Estimated by a model fitted to DFT

compound, symmetry, system, theory, result
monoclinic hafnia, P2₁/c, I–Li defect pair (I_{O}–Liᵢ), ML-predicted HSE06, Eb for I_{O}¹⁻ + Liᵢ¹⁺ -> (I_{O}–Liᵢ)⁰ (positive if bound) 0.68 eV
4H-silicon carbide, -, F–Pd defect pair (F_{C}–Pd_{C}), ML-estimated HSE06, Eb for EF at midgap (positive if bound) 1.66 eV